Estimated by a model fitted to DFT

a film of LiCl(100) on CaSb2O6(10-12) was studied in surrogate r2SCAN+rVV10, where its work of separation equals 0.64 J/m².

a film of SrSn(010) on Ta2C(10-10) was studied in surrogate r2SCAN+rVV10, where its work of separation equals 2.23 J/m².

Within surrogate r2SCAN+rVV10, a film of Pd7Se2(10-1) on ZrS3(001) (remark: this method failed a lab check: work of separation) is found to have a work of separation of 0.91 J/m².

the C40-structured TaSi2(10−11)–Au(001) interface was studied in surrogate r2SCAN+rVV10 (remark: this method has passed no lab check, and failed one on pairs that react), where its work of separation equals 2.86 J/m².

I-4 Zr3Te(110) on Pm-3m NdCd(100) was studied in surrogate r2SCAN+rVV10, where its work of separation equals 2.8 J/m².

the Ta-ended TaN(10−11) (tungsten carbide type)–NiAl(110) interface was studied in surrogate r2SCAN+rVV10 (remark: this method has passed no lab check, and failed one on pairs that react), where its work of separation equals 3.65 J/m².

a film of TiAl(001) on TaVO5(100) was studied in surrogate r2SCAN+rVV10 (remark: this method failed a lab check: work of separation), where its work of separation equals 3.07 J/m².

a film of Zr2Si(001) on Ca4P2O(001) was studied in surrogate r2SCAN+rVV10 (remark: this method failed a lab check: work of separation), where its work of separation equals 1.55 J/m².

a film of SiO2(101) [P4_12_12] on K3P(0001) was studied in surrogate r2SCAN+rVV10, where its work of separation equals 2.02 J/m².

Within surrogate r2SCAN+rVV10, a film of Pt(111) on TbHg(110) is found to have a work of separation of 4.12 J/m².

Pm-3m PrB6(111) on P63/mmc V2AlC(0001) was studied in surrogate r2SCAN+rVV10, where its work of separation equals 4.12 J/m².

a film of PtGe(001) on SrSnO3(010) was studied in surrogate r2SCAN+rVV10 (remark: this method failed a lab check: work of separation), where its work of separation equals 1.6 J/m².

Cmcm ZrSi(001) on I4/mcm W2B(101) was studied in surrogate r2SCAN+rVV10, where its work of separation equals 4.59 J/m².

Within surrogate r2SCAN+rVV10, a film of V(100) on CuS2(110) is found to have a work of separation of 5.29 J/m².

P4/nmm HfSiS(001) on P63/mmc PdTe(0001) was studied in surrogate r2SCAN+rVV10, where its work of separation equals 0.96 J/m².

Within surrogate r2SCAN+rVV10, a film of Nb5Se4(110) on ThTe(100) is found to have a work of separation of 2.3 J/m².

Within surrogate r2SCAN+rVV10, a film of Ti3AlC(100) on Co2FeGa(111) is found to have a work of separation of 4.51 J/m².

Within surrogate r2SCAN+rVV10, R-3 Mo3Te4(10-11) on Fd-3m LaNi2(110) is found to have a work of separation of 1.94 J/m².

Within surrogate r2SCAN+rVV10, a film of TaRu(111) on Bi4O7(010) (remark: this method failed a lab check: work of separation) is found to have a work of separation of 3.95 J/m².

Within surrogate r2SCAN+rVV10, P21/m TaSe3(001) on F-43m ZnTe(110) (remark: this method failed a lab check: work of separation) is found to have a work of separation of 0.27 J/m².

a film of Ir4Si5(001) on Pd2B(110) was studied in surrogate r2SCAN+rVV10, where its work of separation equals 2.92 J/m².

Within surrogate r2SCAN+rVV10, a film of cubic La(110) on HoMg(110) is found to have a work of separation of 1.87 J/m².

a film of TiB(001) on Ba2In2O5(100) was studied in surrogate r2SCAN+rVV10 (remark: this method failed a lab check: work of separation), where its work of separation equals 5.28 J/m².

a film of CoPt(001) on Cu3Sn(100) was studied in surrogate r2SCAN+rVV10, where its work of separation equals 3.46 J/m².

Pm-3m Cu3Au(111) on Fd-3m Fe3O4(111) was studied in surrogate r2SCAN+rVV10, where its work of separation equals 2.36 J/m².

a film of TiGe2(111) on SrSn(001) was studied in surrogate r2SCAN+rVV10, where its work of separation equals 1.21 J/m².

a film of FeSe2(101) on rhombohedral BaTiO3(11-20) was studied in surrogate r2SCAN+rVV10, where its work of separation equals 0.84 J/m².

Pnma SrNbO3(010) on P4/nmm CaHBr(001) was studied in surrogate r2SCAN+rVV10 (remark: this method failed a lab check: work of separation), where its work of separation equals 0.83 J/m².

Pm-3m LaPb3(110) on Im-3m W(100) was studied in surrogate r2SCAN+rVV10, where its work of separation equals 2.81 J/m².

Within surrogate r2SCAN+rVV10, a film of Hf(0001) on B13C2(01-15) is found to have a work of separation of 5.21 J/m².

Within surrogate r2SCAN+rVV10, a film of Hf3Al3C5(0001) on YNi2(111) is found to have a work of separation of 2.91 J/m².

Within surrogate r2SCAN+rVV10, a film of Ba3SnO(100) on ZrOS(110) (remark: this method failed a lab check: work of separation) is found to have a work of separation of 1.52 J/m².